# Output of a DFT surrogate for materials that may not exist

Formula, Space group, Theory, E_surf [J m-2]
triclinic Ge1 O6 Ti2(110) slab, P1̄, ML-r²SCAN+rVV10, 0.7